compound & space group & functional & absorption of a small sphere in water (700 to 1350 nm) [μm²/μm³] \\
\hline
AuRe$_2$Ge & Pnma & ML-r²SCAN & 3.70 \\